Machine-learning estimates for real and hypothetical materials:

[ML-HSE06 with spin–orbit coupling] MgxZn1−xO (x = 0.0625)/GaN interface (substrate: AlN(0001)) (remark: this method failed a lab check): conduction band offset ΔEc (positive if lower in Mg0.0625Zn0.9375O) = 0.32 eV